Estimates for ideal, clean interfaces

1. NaYS2(10-14) deposited on cubic C(100): ML-estimated r2SCAN+rVV10 ideal work of separation 0.8 J/m²
2. CaHI(001) deposited on CsPbCl3(100): ML-estimated r2SCAN+rVV10 ideal work of separation 0.2 J/m²
3. Al(111) on TiSi(001) (FeB structure): ML-estimated r2SCAN+rVV10 (remark: this method has passed no lab check, and failed one on pairs that react) ideal work of separation 2.3 J/m²
4. Pm-3m YMg(100) on Pnma Ni2Ge(001): ML-estimated r2SCAN+rVV10 ideal work of separation 3.9 J/m²
5. Pnma LaRhO3(001) on Fddd Ag2SO4(011): ML-estimated r2SCAN+rVV10 ideal work of separation 1.5 J/m²
6. Sb(0001) on MgSiN2(100) (β-NaFeO2 structure): ML-estimated r2SCAN+rVV10 (remark: this method failed its lab check) ideal work of separation 0.8 J/m²
7. I4/mmm Gd2BiO2(001) on Im-3m Ta(111): ML-estimated r2SCAN+rVV10 ideal work of separation 3.1 J/m²
8. CoAl(110) on NiGe(111) (MnP structure): ML-estimated r2SCAN+rVV10 (remark: this method has passed no lab check, and failed one on pairs that react) ideal work of separation 3 J/m²
9. Cr5B3(101) deposited on Ti2AlN(0001): ML-estimated r2SCAN+rVV10 ideal work of separation 5.6 J/m²
10. P4/mmm CoPt(101) on Cmcm ScGe2(021): ML-estimated r2SCAN+rVV10 ideal work of separation 3 J/m²
11. Im-3m W(100) on P212121 Ag2SiO3(001): ML-estimated r2SCAN+rVV10 (remark: this method failed a lab check: work of separation) ideal work of separation 3.3 J/m²
12. P4/nmm ZrSiS(001) on R-3m Y2C(10-14): ML-estimated r2SCAN+rVV10 ideal work of separation 1.7 J/m²
13. Au(110) deposited on Ta2C(01-11): ML-estimated r2SCAN+rVV10 ideal work of separation 2.9 J/m²
14. ZrTe(10-10) deposited on Ba3SnO(100): ML-estimated r2SCAN+rVV10 ideal work of separation 1.4 J/m²
15. P63/mmc Ru(0001) on P63/mmc ScTe(10-10): ML-estimated r2SCAN+rVV10 ideal work of separation 1.8 J/m²
16. Pt3Te4(0001) deposited on Cu2SiS3(010): ML-estimated r2SCAN+rVV10 (remark: this method failed a lab check: work of separation) ideal work of separation 0.3 J/m²
17. Ti2InN(0001) deposited on hexagonal Co(0001): ML-estimated r2SCAN+rVV10 ideal work of separation 5.4 J/m²
18. Ti8C5(0001) deposited on LaYO3(110): ML-estimated r2SCAN+rVV10 (remark: this method failed a lab check: work of separation) ideal work of separation 2.2 J/m²
19. interface between Au(001) and Y2Si2O7(111): ML-estimated r2SCAN+rVV10 (remark: this method failed a lab check: a work of adhesion's change between two substrates) ideal work of separation 0.7 J/m²
20. Ba2CaWO6(110) deposited on PbZrO3(001): ML-estimated r2SCAN+rVV10 ideal work of separation 2.7 J/m²
21. Pm-3m ScAl3(100) on Cmcm NiB(010): ML-estimated r2SCAN+rVV10 ideal work of separation 3.6 J/m²
22. DyH2(111) deposited on Ba2Bi2O5(011): ML-estimated r2SCAN+rVV10 (remark: this method failed a lab check: work of separation) ideal work of separation 1.2 J/m²
23. F-43m InAs(110) on Fd-3m Mg2GeO4(110): ML-estimated r2SCAN+rVV10 ideal work of separation 1.5 J/m²
24. YB4(100) deposited on monoclinic MoTe2(001): ML-estimated r2SCAN+rVV10 ideal work of separation 1 J/m²
25. Cmcm TaB(001) on F-43m BP(111)B: ML-estimated r2SCAN+rVV10 (remark: this method failed a lab check: work of separation) ideal work of separation 3.2 J/m²
26. VIr3(100) deposited on Co2AlSi2(01-11): ML-estimated r2SCAN+rVV10 ideal work of separation 5.6 J/m²
27. YH2(110) deposited on Ca2ZnN2(001): ML-estimated r2SCAN+rVV10 (remark: this method failed a lab check: work of separation) ideal work of separation 1.9 J/m²
28. CoSi2(111) deposited on YGe3(010): ML-estimated r2SCAN+rVV10 ideal work of separation 2.6 J/m²
29. Sr(0001) deposited on Sc2C(0001): ML-estimated r2SCAN+rVV10 ideal work of separation 1.4 J/m²
30. interface between La(111) and RhSi(110): ML-estimated r2SCAN+rVV10 (remark: this method has passed no lab check, and failed one on pairs that react) ideal work of separation 3.1 J/m²
31. P21/c Pd7Se2(001) on P-4m2 InGaAs2(112) [zincblende (110)]: ML-estimated r2SCAN+rVV10 (remark: this method failed a lab check: work of separation) ideal work of separation 2 J/m²
32. Bi3Se4(0001) deposited on rhombohedral Al2O3(0001): ML-estimated r2SCAN+rVV10 (remark: this method failed a lab check: work of separation) ideal work of separation 0.4 J/m²